# Values estimated by a neural network (not first-principles results)

- monoclinic RbCdScSe3 (C2/m), rubidium on the scandium site: ML-DD-RSH-CAM (remark: further charges may be stable) charge-state transition level (−1/0) referenced to the VBM 0.6 eV
- Cu(111) on BaO(110) (rock salt structure): ML-r2SCAN+rVV10 with HSE06 band edges electron Schottky barrier 1.0 eV
- Fd-3m Ge(110) on I-42d AgInS2(101): ML-r2SCAN+rVV10 with HSE06 band edges valence-band edge of Ge above that of AgInS2 1.2 eV
- hexagonal MoB2S4 (P-6), neutral vacancy on the sulfur sublattice, S-rich: ML-r2SCAN+rVV10 E_f 3.6 eV
- Ga0.875Al0.125Sb/AlSb0.6875As0.3125 interface (substrate: GaSb(001)): ML-HSE06+SOC (remark: this method failed a lab check) valence-band edge of Al0.125Ga0.875Sb above that of AlAs0.3125Sb0.6875 0.5 eV
- monoclinic Ru4C (P2_1/m): ML-DFT-r2SCAN heat of formation 0.1 eV/atom
- a-SiO2/a-HfO2 interface with Cs–Ti oxide interlayer (cation ratio 75:25): ML-DFT-r2SCAN (remark: a learned potential made the glass; this method failed a lab check; the HfO2 is largely crystalline) ΔVt -1.72 V
- monoclinic TcCuSi2 (P2_1): ML-DFT-r2SCAN heat of formation -0.3 eV/atom
- tetragonal BaSm2FeO5 (I4/mcm): ML-DFT-r2SCAN bulk modulus K 134 GPa
- two-layer Sr2CoO2Br2 slab: ML-r2SCAN+rVV10 (remark: this method failed a lab check) energy per unit area required to separate the layers 0.33 J m-2
- tetragonal Ag3CrSe4 (I-42m): ML-DFT-r2SCAN mean linear CTE at 300 K 7 ppm/°C
- Mo2S3 on β-Ga2O3(100): ML-r2SCAN with HSE06 band edges (remark: this method failed a lab check) electron Schottky barrier 0.9 eV
- Al2NiWO6 (Fm-3m): ML-DFT-HSE06 predicted bandgap energy 1.6 eV
- Bi2ScInO6 (R3), temperature: 300: ML-DFT-r2SCAN Tr(κL)/3 of the isotopically pure material at 300 K (BTE, r2SCAN functional) 3.0 W/(m K)
- orthorhombic TaBeSi (Pnma): ML-PBEsol, from the Fermi surface average plasma frequency ωp 4.5 eV
- trigonal Ba3PdSn2O9 (P-3m1), 300 K: ML-DFT-r2SCAN isotopically pure κph 5 W/(m K)
- trigonal SrNbSbO6 (P-31c), lanthanum atom occupying a strontium lattice site: ML-r2SCAN with HSE06 band edges (remark: further charges may be stable) charge-state transition level (0/+1) referenced to the VBM 3.8 eV
- monoclinic AuSbS3 (P2_1/m): ML-r2SCAN+rVV10 rigidity modulus 16 GPa
- MnTi3N3 (P4/nmm): ML-DFT-PBEsol intrinsic resistivity at 300 K 34 micro-ohm cm
- AlP0.1875As0.8125/In0.3125Al0.5Ga0.1875As0.625P0.375 interface (substrate: GaAs(001)): ML-HSE06+SOC (remark: this method failed a lab check) valence-band edge of AlAs0.8125P0.1875 above that of In0.3125Al0.5Ga0.1875As0.625P0.375 -0.3 eV
- Ni(111) on ZnTiO3(0001) (ilmenite structure): ML-r2SCAN+rVV10 (remark: this method failed a lab check) reversible work per unit area to separate the interface into two free surfaces 1.3 J m-2
- YZr3BiSF16 (P63/mmc): ML-DFT-r2SCAN electron effective mass 6 m₀
- single-layer BiOI on a Rh(110) electrode: ML-r2SCAN+rVV10 with HSE06 band edges (remark: this method failed a lab check) electron Schottky barrier -0.4 eV
- monoclinic PuAgS2 (P2_1/c): ML-GW (G0W0@r2SCAN) predicted bandgap energy 1.2 eV